Machine-learning estimates, not calculations

* β-Ga2O3, nearest-neighbor pair of a Si_O substitution and substitutional Cu on the Ga sublattice: ML-estimated HSE06 defect-pair binding energy for Cu_Ga(-1) + Si_O(+4) → Cu_Ga–Si_O(+3) 4.04 eV
* monoclinic HfO2, Fe_i-Fe_i pair: ML-HSE06 pair binding energy at total charge +2 0.1 eV
* ZrSiO4, interstitially diffusing Nb in the +1 charge state, zircon-type: surrogate r2SCAN kinetic barrier to long-range diffusion 0.49 eV
* zinc-blende ZnTe, P on the Te site next to a Mn interstitial: ML-predicted HSE06 (remark: shallow levels aren't counted) position of the +1/0 level above the VBM 0.62 eV
* diamond-cubic Ge, substitutional Be on the Ge sublattice paired with Sr on the Ge site: ML-predicted HSE06 binding energy (positive if they attract) (Be_Ge(-2) + Sr_Ge(0) → Be_Ge–Sr_Ge(-2)) 0.82 eV
* C (Fd-3m), O substituting for C and a single Cu interstitial side by side: ML-predicted HSE06 stabilization energy of the pair in O_C(0) + Cu_i(+1) → O_C–Cu_i(+1) 1.99 eV
* rock-salt MgO, Sb_i in the +3 charge state: surrogate HSE06 diffusion barrier 2.19 eV
* zinc-blende InP (F-43m), As_In substitution paired with Mg on the In site: ML-predicted HSE06 binding energy (positive if they attract) (As_In(+1) + Mg_In(-1) → As_In–Mg_In(0)) 0.35 eV
* GaAs (F-43m), interstitially diffusing W in the 0 charge state, zinc-blende: surrogate r2SCAN kinetic barrier to long-range diffusion 1.19 eV
* tetragonal SrTiO3 (I4/mcm), P_Sr-N_i complex: ML-predicted HSE06 neutral-state association energy 2.24 eV
* Hf0.5Zr0.5O2 in hafnia's polar orthorhombic form, with Hf and Zr in alternate (001) planes, single Br atom replacing O immediately neighbouring Ta on the Hf sublattice: surrogate HSE06 binding energy (positive if they attract) (Br_O(+1) + Ta_Hf(+1) → Br_O–Ta_Hf(+2)) -0.01 eV
* bixbyite In2O3, Be_In-Se_O pair: ML-estimated HSE06 (remark: shallow levels aren't counted) +5/+3 thermodynamic level below the CBM 1.5 eV
* wurtzite GaN, single Cu interstitial and Ge on the Ga sublattice on neighbouring sites: ML-predicted HSE06 charge-conserving binding energy for Ge_Ga(+1) + Cu_i(+1) → Ge_Ga–Cu_i(+2) -0.41 eV
* zinc-blende CdTe, 1NN complex of a single Y atom replacing Cd with one O atom in an interstitial position: surrogate HSE06 neutral complex dissociation energy 0.31 eV
* alpha-quartz SiO2 (P3221), one P atom in place of a host O atom directly beside Se occupying one O site: ML-estimated HSE06 charge-conserving binding energy for P_O(-1) + Se_O(0) → P_O–Se_O(-1) 0.58 eV
* bulk 2H-WSe2, Cu on W's site next to interstitial F: ML-estimated HSE06 (remark: shallow levels aren't counted) transition level above valence band (-1/-2) 0.7 eV
* zinc-blende AlAs, complex of F in place of one As atom and Ta substituting for Al: estimated HSE06 neutral binding energy 1.4 eV
* monoclinic ZrO2 (P21/c), B-on-Zr substitution as a nearest neighbour of the F_i defect: surrogate HSE06 (remark: shallow levels aren't counted) 0/-2 charge-state transition energy above the VBM 1.83 eV
* wurtzite AlN, one Ga atom in place of a host Al atom with substitutional Sn on the Al site as its nearest neighbour: surrogate HSE06 binding energy with the Fermi level at the valence band's top 0 eV
* diamond cubic Si, Ge_Si-V_Si complex: surrogate HSE06 binding energy for Ge_Si(0) + v_Si(0) → Ge_Si–v_Si(0) 0.43 eV
* A-La2O3, Ga_La-Se_O complex: surrogate HSE06 (remark: shallow levels aren't counted) transition level below conduction band (+8/+6) 5.1 eV
* tetragonal SnO, one Si atom in place of a host Sn atom directly beside the K_Sn substitutional defect: ML-estimated HSE06 (remark: shallow levels aren't counted) ε(0/-1) above the valence band maximum 0.12 eV
* argutite (GeO2), Cd on Ge's site next to interstitial Ni: ML-HSE06 charge-neutral pair binding energy 5.11 eV
* cassiterite (SnO2), carbon at a tin site next to antimony on the tin site: estimated HSE06 charge-conserving binding energy for C_Sn(+1) + Sb_Sn(+1) → C_Sn–Sb_Sn(+2) 0.01 eV
* cubic BN, iron substituting for boron next to tantalum in place of one boron atom: estimated HSE06 pair binding energy (Fe_B(-1) + Ta_B(-1) → Fe_B–Ta_B(-2)) 1.22 eV
* 4H-SiC (P63mc), Mn_i-O_i complex: ML-HSE06 complex binding energy for total charge -1 1.98 eV
* zinc-blende BAs, complex of a single Lu atom replacing B and an extra Cr atom between lattice sites at nearest-neighbour separation: ML-predicted HSE06 binding energy, neutral complex from neutral partners 0.37 eV
* InGaZnO4 (P2/m), single Ga vacancy with a vacancy left by a missing Zn atom as its nearest neighbour, an ordered alloy: ML-HSE06 (remark: shallow levels aren't counted) position of the -1/-2 level above the VBM 1.55 eV
* alpha-Al2O3 (R-3c), F on O's site next to interstitial vanadium (V, which isn't a vacancy): surrogate HSE06 (remark: shallow levels aren't counted) (+/2+) charge transition level above the VBM 5.68 eV
* wurtzite ZnO (P63mc), Si substituting for O paired with an extra F atom between lattice sites at nearest-neighbour distance: estimated HSE06 pair binding energy (Si_O(+2) + F_i(-1) → Si_O–F_i(+1)) 2.39 eV
* bulk 2H-MoS2, single Sb atom replacing Mo as a nearest neighbour of Re occupying one Mo site: estimated HSE06 reaction energy gain for Re_Mo(0) + Sb_Mo(-1) → Re_Mo–Sb_Mo(-1) -0.07 eV
* HfSiO4 (I41/amd), iron substituting for silicon paired with a molybdenum atom occupying a silicon site: ML-predicted HSE06 (remark: shallow levels aren't counted) +2/+1 level relative to the VBM 1.09 eV